crystal; symmetry; case; theory; remark; result
TiRu(110) [Pm-3m] on a Si3N4(10-10) [P31c] substrate; -; -; ML-r2SCAN+rVV10 with HSE06 band edges; this method failed a lab check; n-type Schottky barrier 3.8 eV
BaCa4SO8; Pm, monoclinic; -; ML-r²SCAN; -; bulk modulus K 101 GPa
Bi3Te4O10Br5; C2/m, monoclinic; -; ML-HSE06; -; predicted band gap Eg 3.4 eV
beta-tungsten; -; isolated V solute atom; ML-r²SCAN; -; solution energy relative to the elemental solute -0.2 eV
Lu(OH)2Cl; P21/m, monoclinic; -; ML-r²SCAN; -; Tr(κL)/3 of the isotopically pure material at 300 K (BTE, r2SCAN functional) 5 W/m·K
V6Zn7Cu3W4O37; P1; -; ML-r²SCAN; without LO-TO splitting; top zone-centre optical mode 993 cm-1
Hg3CdS4; P-43m; -; ML-r²SCAN; -; optical permittivity ε_opt 9
Li5TaO5; C2/m, monoclinic; substitutional Fe on the Li site (Fe_Li); ML-HSE06; further charges may be stable; (-1/0) acceptor level above the valence band 5.0 eV
Cs4Zr5O12; P-3m1, trigonal; -; ML-r2SCAN+rVV10; -; hole mass 4 m0
AgMg2InSe4; I-42m; La on Ag's site, in the growth that favours it most; ML-r2SCAN+rVV10 with HSE06 band edges; further charges may be stable; defect formation energy at mid-gap 2.1 eV
single-layer SnSe supported on TiSe2; -; -; ML-r2SCAN+rVV10; -; unrelaxed separation energy per unit area 0.4 J/m2
Mg2InN(0001) surface; P63/mmc, hexagonal; -; ML-r²SCAN; -; electron work function 3.9 eV
rubidium orthoarsenate; Pnma, orthorhombic; -; ML-r²SCAN; -; electron effective mass 0.5 m0
Re2PdAuNO12; P-1; -; ML-r²SCAN; -; shear modulus 8 GPa
SrZr7In2Ga21Ni14; P3m1, trigonal; -; ML-r²SCAN; -; plasma frequency 2.6 eV
PmAlO3; P63/mmc, hexagonal; -; ML-r²SCAN; -; formation energy -3.5 eV atom⁻¹